Surrogate-model predictions

The C-Sc pair (C(O)–Sc(Ga)) in beta-gallium oxide [C2/m] was studied in ML-predicted HSE06 hybrid DFT, where its binding energy (positive if they attract) (between neutral defects) equals -0.63 eV.
The Ag-Cr pair (Ag(Zr)–Cr(i)) in ordered Hf0.5Zr0.5O2 [Pc] (an ordered alloy) was studied in ML-HSE06 hybrid DFT, where its binding energy (positive if they attract) (Ag_Zr(-3) + Cr_i(+1) → Ag_Zr–Cr_i(-2)) equals 1.25 eV.
The Ge-Ge pair (Ge(Si)–Ge(Si)) in hafnon (hafnium silicate) was studied in ML-predicted HSE06 hybrid DFT, where its binding energy (positive if they attract) (Ge_Si(-2) + Ge_Si(0) → Ge_Si–Ge_Si(-2)) equals 0.19 eV.
Within ML-HSE06 hybrid DFT, Fe on Si's site next to interstitial N in alpha-quartz SiO2 [P3221] is found to have a binding energy (positive if they attract) (Fermi level at mid-gap) of 0.77 eV.
Within ML-predicted HSE06 hybrid DFT, Cd on Sc's site next to P on Sc's site in cubic Sc2O3 [Ia-3] is found to have a binding energy (positive if they attract) (Cd_Sc(-1) + P_Sc(0) → Cd_Sc–P_Sc(-1)) of 0.3 eV.
The Sc-Li pair (Sc(Ga)–Li(i)) in zinc-blende gallium arsenide was studied in surrogate HSE06 hybrid DFT, where its binding energy (positive if they attract) (Fermi level at mid-gap) equals 0.07 eV.
Within ML-predicted HSE06 hybrid DFT, the P-Li pair (P(O)–Li(i)) in romarchite (tin monoxide) is found to have a binding energy (positive if they attract) (between neutral defects) of 1.1 eV.
The Al-Br pair (Al(Ge)–Br(O)) in α-quartz germanium dioxide was studied in estimated HSE06 hybrid DFT, where its binding energy (positive if they attract) (between neutral defects) equals 4.83 eV.
Within surrogate HSE06 hybrid DFT, C on B's site next to Nb on B's site in BN [F-43m] is found to have a binding energy (positive if they attract) (C_B(+1) + Nb_B(0) → C_B–Nb_B(+1)) of 0.61 eV.
The Na-Zr pair (Na(Al)–Zr(Al)) in wurtzite aluminum nitride [P6_3mc] was studied in ML-HSE06 hybrid DFT, where its binding energy (positive if they attract) (Na_Al(-2) + Zr_Al(+1) → Na_Al–Zr_Al(-1)) equals 1.25 eV.
Within ML-estimated HSE06 hybrid DFT, the Ti-Zr pair (Ti(La)–Zr(La)) in hexagonal lanthanum oxide is found to have a binding energy (positive if they attract) (between neutral defects) of 0.67 eV.
Within ML-HSE06 hybrid DFT, the Si-Li pair (Si(O)–Li(i)) in monoclinic hafnium oxide [P2_1/c] is found to have a binding energy (positive if they attract) (Si_O(-1) + Li_i(+1) → Si_O–Li_i(0)) of 0.64 eV.
The Be-K pair (Be(C)–K(i)) in carbon [Fd-3m] was studied in estimated HSE06 hybrid DFT, where its binding energy (positive if they attract) (Be_C(-2) + K_i(+1) → Be_C–K_i(-1)) equals 3.01 eV.
C on O's site next to Si on Y's site in cubic Y2O3 [Ia-3] was studied in ML-HSE06 hybrid DFT, where its binding energy (positive if they attract) (C_O(0) + Si_Y(+1) → C_O–Si_Y(+1)) equals 2.21 eV.
Mo on S's site next to Te on S's site in 2H-MoS2 [P63/mmc] was studied in estimated HSE06 hybrid DFT, where its binding energy (positive if they attract) (Mo_S(0) + Te_S(0) → Mo_S–Te_S(0)) equals -0.02 eV.
Within ML-HSE06 hybrid DFT, the Re-vacancy pair (Re(In)–V(In)) in bixbyite indium oxide [Ia-3] is found to have a binding energy (positive if they attract) (Re_In(+3) + v_In(-3) → Re_In–v_In(0)) of 3.84 eV.
The Re-Se pair (Re(Si)–Se(Ge)) in zinc-blende Si0.5Ge0.5 (an ordered alloy) was studied in ML-predicted HSE06 hybrid DFT, where its binding energy (positive if they attract) (between neutral defects) equals 1.25 eV.
The O-Pt pair (O(C)–Pt(Si)) in 4H-silicon carbide [P6_3mc] was studied in ML-predicted HSE06 hybrid DFT, where its binding energy (positive if they attract) (O_C(0) + Pt_Si(-2) → O_C–Pt_Si(-2)) equals 2.8 eV.
Within surrogate HSE06 hybrid DFT, the Re-H pair (Re(Zn)–H(i)) in zinc-blende ZnSe is found to have a binding energy (positive if they attract) (Re_Zn(+1) + H_i(+1) → Re_Zn–H_i(+2)) of -0.1 eV.
The Be-Zn pair (Be(Si)–Zn(Si)) in β-silicon nitride was studied in ML-predicted HSE06 hybrid DFT, where its binding energy (positive if they attract) (Be_Si(-1) + Zn_Si(-1) → Be_Si–Zn_Si(-2)) equals 0.12 eV.
Within estimated HSE06 hybrid DFT, the Si-vacancy pair (Si(Ti)–V(Ti)) in tetragonal strontium titanate is found to have a binding energy (positive if they attract) (Si_Ti(0) + v_Ti(-4) → Si_Ti–v_Ti(-4)) of 0.19 eV.
Within ML-predicted HSE06 hybrid DFT, Al on Zn's site next to interstitial Li in wurtzite ZnO [P63mc] is found to have a binding energy (positive if they attract) (between neutral defects) of -0.59 eV.
Within surrogate HSE06 hybrid DFT, interstitial Co next to interstitial Li in zinc-blende CdTe [F-43m] is found to have a binding energy (positive if they attract) (Co_i(+1) + Li_i(+1) → Co_i–Li_i(+2)) of -0.23 eV.
The Sr-H pair (Sr(Ga)–H(i)) in wurtzite gallium nitride was studied in ML-estimated HSE06 hybrid DFT, where its binding energy (positive if they attract) (between neutral defects) equals 4.02 eV.
Within estimated HSE06 hybrid DFT, the Ca-P pair (Ca(Al)–P(Al)) in alpha-alumina is found to have a binding energy (positive if they attract) (Ca_Al(-1) + P_Al(0) → Ca_Al–P_Al(-1)) of 0.36 eV.
Within ML-predicted HSE06 hybrid DFT, the Sr-C pair (Sr(Zr)–C(i)) in m-zirconia is found to have a binding energy (positive if they attract) (Sr_Zr(-2) + C_i(+1) → Sr_Zr–C_i(-1)) of 0.89 eV.
B on Ce's site next to Hf on Ce's site in ceria (CeO2) [Fm-3m] was studied in ML-predicted HSE06 hybrid DFT, where its binding energy (positive if they attract) (between neutral defects) equals 0.38 eV.
Ag on Si's site next to Bi on Si's site in diamond cubic Si [Fd-3m] was studied in surrogate HSE06 hybrid DFT, where its binding energy (positive if they attract) (Ag_Si(-1) + Bi_Si(+1) → Ag_Si–Bi_Si(0)) equals 0.84 eV.
W on In's site next to Y on Ga's site in InGaZnO4 [P2/m] (an ordered alloy) was studied in ML-predicted HSE06 hybrid DFT, where its binding energy (positive if they attract) (Fermi level at mid-gap) equals 0.16 eV.
The C-In pair (C(Se)–In(W)) in 2H-tungsten diselenide [P6_3/mmc] was studied in ML-HSE06 hybrid DFT, where its binding energy (positive if they attract) (C_Se(-1) + In_W(-2) → C_Se–In_W(-3)) equals -0.64 eV.
Within ML-HSE06 hybrid DFT, Si on Ti's site next to a vacancy of Ti in rutile TiO2 [P42/mnm] is found to have a binding energy (positive if they attract) (Si_Ti(0) + v_Ti(-4) → Si_Ti–v_Ti(-4)) of 0.35 eV.
The Ca-Cd pair (Ca(Ga)–Cd(Ga)) in CuAu-I ordered In0.5Ga0.5As (an ordered alloy) was studied in ML-estimated HSE06 hybrid DFT, where its binding energy (positive if they attract) (Ca_Ga(-1) + Cd_Ga(-1) → Ca_Ga–Cd_Ga(-2)) equals -0.37 eV.